Approximate values from a learned model for possibly hypothetical materials (not simulated directly):

SrPdIrO6 (P-3m1) by ML-DFT (r2SCAN) -> widest gap in the phonon density of states 122 cm⁻¹